Q: What does ML-DFT-r2SCAN give for amorphous Ca0.66Bi0.17Mg0.17 alloy (remark: a learned potential made the glass)?
A: The density ρ is 2.74 g/cc.